Compound  Space group  System  Functional  κ_lat (c axis) [W/(m K)]
orthorhombic MgSn4Te5  Immm, #71  at a temperature of 300 K  ML-r2SCAN+rVV10  0.9
InTiO3  Cmcm  at 300 K  ML-r2SCAN+U  11
Al2SiO5  C2/m  at 300 K  ML-r2SCAN meta-GGA  21
rhombohedral AuIrS2  R-3m, #166  at a temperature of 300 K  ML-r2SCAN meta-GGA  38
monoclinic AgMg2InS4  Cm, #8  at a temperature of 300 K  ML-r2SCAN+rVV10  1.2
monoclinic Rb6B2Pt9Se12S3  P2/m, #10  at a temperature of 300 K  ML-r2SCAN+rVV10  0.5
Sm2SiO5  C2/c  at 300 K  ML-r2SCAN meta-GGA  2.8
monoclinic AlCrMo2O8  P2/c, #13  at a temperature of 300 K  ML-r2SCAN+U  11
rhombohedral N3SeS3Cl  R3m, #160  at a temperature of 300 K  ML-r2SCAN meta-GGA  1.0
monoclinic K2Ti3Se7  P21/m, #11  at a temperature of 300 K  ML-r2SCAN meta-GGA  0.5
MgAl2S4  P-42m  at 300 K  ML-r2SCAN+rVV10  10
rhombohedral CuBe2O2F  R-3m, #166  at a temperature of 300 K  ML-r2SCAN+U  19
triclinic ordered Ga0.5In1.5O3  P-1, #2  at a temperature of 300 K  ML-r2SCAN meta-GGA  10
trigonal CaCd5P4  P-3m1, #164  at a temperature of 300 K  ML-r2SCAN meta-GGA  0.9
orthorhombic CuSe3Br  Pmna, #53  at a temperature of 300 K  ML-r2SCAN+rVV10  0.9
monoclinic LaYO2Se  P21/m, #11  at a temperature of 300 K  ML-r2SCAN meta-GGA  5
tetragonal Ca2TaSi5SeN9  P-4m2, #115  at a temperature of 300 K  ML-r2SCAN meta-GGA  2.2
Ac4O4Se3  Amm2  at 300 K  ML-r2SCAN meta-GGA  2.5
TiNbO3N  Pnn2  at 300 K  ML-r2SCAN+U  6
trigonal LaSiAlO5  P31, #144  at a temperature of 300 K  ML-r2SCAN meta-GGA  4
triclinic Sr3Li6Ca3As2P4  P-1, #2  at a temperature of 300 K  ML-r2SCAN meta-GGA  1.9
orthorhombic Rb2Pt3Se4  Fmmm, #69  at a temperature of 300 K  ML-r2SCAN+rVV10  0.4
orthorhombic Cd2GeO4  Fddd, #70  at a temperature of 300 K  ML-r2SCAN+rVV10  5
orthorhombic ordered Ba0.2Sr0.8O  Immm, #71  at a temperature of 300 K  ML-r2SCAN+rVV10  4